Ba6La2YNi9O21 (P1) | ML-r²SCAN | shear modulus 49 GPa
Sr3In8Sn3 (Immm, #71) | ML-r2SCAN+rVV10 | shear modulus 13.5 GPa
amorphous Sb23Se31Te46 | ML-r2SCAN+rVV10 (remark: a learned potential made the glass) | ΔE_form -0.01 eV per atom
LuVO4 (I41/a), Cl on O's site, in the growth that favours it most | ML-r2SCAN with HSE06 band edges (remark: further charges may be stable) | defect formation energy E^f for a mid-gap Fermi level 1.22 eV